# Output of a DFT surrogate

Compound; Symmetry; System; Method; Remark; Result
PbNbHf2; P42/mmc; -; ML-PBEsol + SOC; -; intrinsic resistivity at 300 K 106 micro-ohm cm
ordered Sc0.25Ga0.75N; Cm; Zn incorporated on the Ga sublattice (ZnGa), optimal growth conditions for forming the defect; ML-r2SCAN with HSE06 band edges; further charges may be stable; formation energy with the Fermi level at midgap 1.22 eV
Ba2PF; Pmmn; -; ML-GW (G0W0@r2SCAN); -; predicted band gap 1.89 eV
amorphous SiO2/HfO2 with an oxide layer of 75% Al and 25% Nd; -; -; ML-r2SCAN; "a learned potential made the glass; this method failed a lab check; the HfO2 is largely crystalline"; Vt shift -0.125 V
La5Sr8Se; I-4; -; ML-r2SCAN+rVV10; -; free-carrier plasma frequency 1.01 eV
NbInTi; Fmm2; -; ML-r2SCAN; -; predicted band gap 0.00 eV
Bi2EuBO6; P1; -; ML-r2SCAN+U; -; shear modulus 33.6 GPa
Ca3Sr4KBO15; Cmc21; O vacancy (VO); ML-DD-RSH-CAM; further charges may be stable; charge-state transition level (+/0) referenced to the VBM 2.24 eV
crystalline Mo3TiN4 on amorphous HfSiO4 with 7 O/nm² between them; -; -; ML-r2SCAN; "a learned potential made the glass; this method failed a lab check"; effective metal work function 5.87 eV
GaZnO2F7; Fm-3m; temperature: 300 K; ML-r2SCAN; -; monoisotopic lattice thermal conductivity 1.86 W/(m K)
glassy Se0.75Sb0.18Ga0.07; -; -; ML-r2SCAN+D3; a learned potential made the glass; predicted band gap (tail states excluded) 1.07 eV
Sr2OF2; Ibam; -; ML-r2SCAN; -; K0 61 GPa